ML estimates for real and hypothetical materials (not calculations)

1. Y2Au2Sr in No. 127: ML-r²SCAN bulk modulus 62 GPa
2. La2GaNi in No. 11: ML-r²SCAN bulk modulus 51.3 GPa
3. Sr4HfGe3Cl12 in No. 2: ML-r²SCAN bulk modulus 18.0 GPa
4. CsAl8Te10 in No. 147: ML-r²SCAN bulk modulus 15.9 GPa
5. Th3AlPd2 in No. 164: ML-LDA bulk modulus 101 GPa
6. Sr4Bi2Se in I-42d: ML-r²SCAN bulk modulus 31.6 GPa
7. Ti5O(AsO4)6 in No. 148: ML-r²SCAN bulk modulus 55 GPa
8. ScNb4TaSi4 in No. 128: ML-r²SCAN bulk modulus 184 GPa
9. Ca16MoCe7O32 in No. 1: ML-PBEsol bulk modulus 112 GPa
10. Ni2Mn3Sr(PO4)6 in No. 1: ML-r2SCAN+U bulk modulus 121 GPa
11. Pa4GaSiC4 in No. 131: ML-r²SCAN bulk modulus 159 GPa
12. Mo7S22 in No. 1: ML-r2SCAN+rVV10 bulk modulus 31.7 GPa
13. Mn3Sc4V6O24 in No. 3: ML-r2SCAN+U bulk modulus 134 GPa
14. K8V3Ag4O12F3 in No. 35: ML-r²SCAN bulk modulus 41.0 GPa
15. Mn7(PO4)6 in No. 2: ML-r2SCAN+U bulk modulus 81 GPa
16. Sr15Ca3Zn2Ni5 in No. 123: ML-PBEsol bulk modulus 20.2 GPa
17. Li3InO3 in No. 163: ML-r²SCAN bulk modulus 106 GPa
18. LaCuP2 in No. 42: ML-r2SCAN+rVV10 bulk modulus 96 GPa
19. Mg5In2Y4O8(PO4)4 in C2/m: ML-r²SCAN bulk modulus 135 GPa
20. Sr2ZnAs2 in No. 36: ML-r²SCAN bulk modulus 43.9 GPa
21. Sr4Zn3Si in No. 25: ML-r²SCAN bulk modulus 29.5 GPa
22. Cs3TeS4 in No. 12: ML-r²SCAN bulk modulus 12.7 GPa
23. SnOS in No. 189: ML-r²SCAN bulk modulus 59 GPa
24. C22H30MnN12O8 in No. 2: ML-r2SCAN+rVV10 bulk modulus 17.8 GPa